Surrogate-model predictions

surrogate r²SCAN+rVV10 run on Rh(111) on top of OsB2(110) (remark: this method has passed no lab check, and failed one on pairs that react) finished: separation work = 4.52 J m⁻²
surrogate r²SCAN+rVV10 run on C2/m CoGe(110) on Cmcm YGe(010) finished: ideal work of separation (W_sep) = 2.69 J m⁻²